Values estimated by a neural network for real and hypothetical materials (not simulated directly).

amorphous SiO2/HfO2 interface modified by an oxide layer of 50 at.% Lu and 50 at.% V on a cation basis
functional: ML-r²SCAN
remark: a learned potential made the glass; this method failed a lab check; the HfO2 is largely crystalline
threshold-voltage change (ΔV_TH): -0.12 V

amorphous SiO2/HfO2 interface modified by an oxide layer of 75 at.% Gd and 25 at.% Lu on a cation basis
functional: ML-r²SCAN
remark: a learned potential made the glass; this method failed a lab check; the HfO2 is largely crystalline
threshold-voltage change (ΔV_TH): -0.39 V

amorphous SiO2/HfO2 interface modified by an oxide layer of 50 at.% Sr and 50 at.% U on a cation basis
functional: ML-r²SCAN
remark: a learned potential made the glass; this method failed a lab check; the HfO2 is largely crystalline
threshold-voltage change (ΔV_TH): -0.48 V

amorphous SiO2/HfO2 with an oxide layer of 50% Sr and 50% Pm
functional: ML-r²SCAN
remark: a learned potential made the glass; this method failed a lab check; the HfO2 is largely crystalline
threshold-voltage change (ΔV_TH): -0.91 V

amorphous SiO2/HfO2 interface modified by an oxide layer of 75 at.% Ba and 25 at.% Ca on a cation basis
functional: ML-r²SCAN
remark: a learned potential made the glass; this method failed a lab check; the HfO2 is largely crystalline
threshold-voltage change (ΔV_TH): -1.28 V

amorphous SiO2/HfO2 interface modified by an oxide layer of 75 at.% Ta and 25 at.% La on a cation basis
functional: ML-r²SCAN
remark: a learned potential made the glass; this method failed a lab check; the HfO2 is largely crystalline
threshold-voltage change (ΔV_TH): -0.26 V

amorphous SiO2/HfO2 interface modified by an oxide layer of 75 at.% W and 25 at.% Bi on a cation basis
functional: ML-r²SCAN
remark: a learned potential made the glass; this method failed a lab check; the HfO2 is largely crystalline
threshold-voltage change (ΔV_TH): -0.40 V

amorphous SiO2/HfO2 interface modified by an oxide layer of 75 at.% Tb and 25 at.% Y on a cation basis
functional: ML-r²SCAN
remark: a learned potential made the glass; this method failed a lab check; the HfO2 is largely crystalline
threshold-voltage change (ΔV_TH): -0.41 V

amorphous SiO2/HfO2 interface modified by an oxide layer of 75 at.% Gd and 25 at.% In on a cation basis
functional: ML-r²SCAN
remark: a learned potential made the glass; this method failed a lab check; the HfO2 is largely crystalline
threshold-voltage change (ΔV_TH): -0.37 V

amorphous SiO2/HfO2 interface modified by an oxide layer of 50 at.% Eu and 50 at.% Ho on a cation basis
functional: ML-r²SCAN
remark: a learned potential made the glass; this method failed a lab check; the HfO2 is largely crystalline
threshold-voltage change (ΔV_TH): -0.39 V

amorphous SiO2/HfO2 interface modified by an oxide layer of 75 at.% Y and 25 at.% Po on a cation basis
functional: ML-r²SCAN
remark: a learned potential made the glass; this method failed a lab check; the HfO2 is largely crystalline
threshold-voltage change (ΔV_TH): -0.68 V

amorphous SiO2/HfO2 with an oxide layer of 50% Ho and 50% Sr, at 10.9×10¹⁴ cations/cm²
functional: ML-r²SCAN
remark: a learned potential made the glass; this method failed a lab check; the HfO2 is largely crystalline
threshold-voltage change (ΔV_TH): -0.81 V

amorphous SiO2/HfO2 interface modified by an oxide layer of 75 at.% Sr and 25 at.% Eu on a cation basis
functional: ML-r²SCAN
remark: a learned potential made the glass; this method failed a lab check; the HfO2 is largely crystalline
threshold-voltage change (ΔV_TH): -1.01 V

amorphous SiO2/HfO2 with an oxide layer of 75% Sc and 25% Ge
functional: ML-r²SCAN
remark: a learned potential made the glass; this method failed a lab check; the HfO2 is largely crystalline
threshold-voltage change (ΔV_TH): -0.12 V

amorphous SiO2/HfO2 with an oxide layer of Gd
functional: ML-r²SCAN
remark: a learned potential made the glass; this method failed a lab check; the HfO2 is largely crystalline
threshold-voltage change (ΔV_TH): -0.45 V

amorphous SiO2/HfO2 interface modified by an oxide layer of 75 at.% Pm and 25 at.% Lu on a cation basis
functional: ML-r²SCAN
remark: a learned potential made the glass; this method failed a lab check; the HfO2 is largely crystalline
threshold-voltage change (ΔV_TH): -0.48 V

amorphous SiO2/HfO2 with an oxide layer of 75% Sn and 25% Nd
functional: ML-r²SCAN
remark: a learned potential made the glass; this method failed a lab check; the HfO2 is largely crystalline
threshold-voltage change (ΔV_TH): -0.17 V

amorphous SiO2/HfO2 with an oxide layer of 50% Nd and 50% Th
functional: ML-r²SCAN
remark: a learned potential made the glass; this method failed a lab check; the HfO2 is largely crystalline
threshold-voltage change (ΔV_TH): -0.47 V

amorphous SiO2/HfO2 with an oxide layer of 75% Ti and 25% P
functional: ML-r²SCAN
remark: a learned potential made the glass; this method failed a lab check; the HfO2 is largely crystalline
threshold-voltage change (ΔV_TH): -0.21 V

amorphous SiO2/HfO2 with an oxide layer of 75% Cu and 25% Ti
functional: ML-r²SCAN
remark: a learned potential made the glass; this method failed a lab check; the HfO2 is largely crystalline
threshold-voltage change (ΔV_TH): -0.41 V

amorphous SiO2/HfO2 interface modified by an oxide layer of 75 at.% Ho and 25 at.% Tc on a cation basis
functional: ML-r²SCAN
remark: a learned potential made the glass; this method failed a lab check; the HfO2 is largely crystalline
threshold-voltage change (ΔV_TH): -0.30 V

(P,V)O_x-inserted amorphous SiO2/HfO2 at a cation dose of 10.9×10¹⁴ cm⁻² (50% P, 50% V)
functional: ML-r²SCAN
remark: a learned potential made the glass; this method failed a lab check; the HfO2 is largely crystalline
threshold-voltage change (ΔV_TH): -0.39 V

amorphous SiO2/HfO2 with an oxide layer of 50% B and 50% In
functional: ML-r²SCAN
remark: a learned potential made the glass; this method failed a lab check; the HfO2 is largely crystalline
threshold-voltage change (ΔV_TH): -0.12 V

amorphous SiO2/HfO2 interface modified by an oxide layer of 75 at.% Tc and 25 at.% Sn on a cation basis
functional: ML-r²SCAN
remark: a learned potential made the glass; this method failed a lab check; the HfO2 is largely crystalline
threshold-voltage change (ΔV_TH): -0.15 V

amorphous SiO2/HfO2 with an oxide layer of 75% Ti and 25% V
functional: ML-r²SCAN
remark: a learned potential made the glass; this method failed a lab check; the HfO2 is largely crystalline
threshold-voltage change (ΔV_TH): -0.17 V

amorphous SiO2/HfO2 interface modified by an oxide layer of 75 at.% Mo and 25 at.% Pa on a cation basis
functional: ML-r²SCAN
remark: a learned potential made the glass; this method failed a lab check; the HfO2 is largely crystalline
threshold-voltage change (ΔV_TH): -0.26 V

(Ca,Zr)O_x-inserted amorphous SiO2/HfO2 at a cation dose of 10.9×10¹⁴ cm⁻² (50% Ca, 50% Zr)
functional: ML-r²SCAN
remark: a learned potential made the glass; this method failed a lab check; the HfO2 is largely crystalline
threshold-voltage change (ΔV_TH): -0.49 V

amorphous SiO2/HfO2 with an oxide layer of 75% Ho and 25% Dy
functional: ML-r²SCAN
remark: a learned potential made the glass; this method failed a lab check; the HfO2 is largely crystalline
threshold-voltage change (ΔV_TH): -0.35 V

amorphous SiO2/HfO2 with an oxide layer of 75% Y and 25% Ti
functional: ML-r²SCAN
remark: a learned potential made the glass; this method failed a lab check; the HfO2 is largely crystalline
threshold-voltage change (ΔV_TH): -0.28 V

amorphous SiO2/HfO2 with an oxide layer of 75% Tm and 25% Ga
functional: ML-r²SCAN
remark: a learned potential made the glass; this method failed a lab check; the HfO2 is largely crystalline
threshold-voltage change (ΔV_TH): -0.18 V

amorphous SiO2/HfO2 interface modified by an oxide layer of 75 at.% Ag and 25 at.% Nb on a cation basis
functional: ML-r²SCAN
remark: a learned potential made the glass; this method failed a lab check; the HfO2 is largely crystalline
threshold-voltage change (ΔV_TH): -0.86 V

amorphous SiO2/HfO2 interface modified by an oxide layer of 50 at.% Na and 50 at.% Lu on a cation basis
functional: ML-r²SCAN
remark: a learned potential made the glass; this method failed a lab check; the HfO2 is largely crystalline
threshold-voltage change (ΔV_TH): -1.02 V